Surrogate-model predictions

formula, theory, remark, interface separation energy [J m-2]
Pm-3n Nb3Au(110) on Cc Cu2GeS3(010), surrogate r2SCAN+rVV10, this method failed a lab check: work of separation, 3.5